Surrogate-model predictions

ZnF₂(100) (rutile structure) covered by Au(111); ML-predicted r2SCAN+rVV10 (remark: this method has passed no lab check, and failed one on pairs that react); work of separation 0.4 J/m²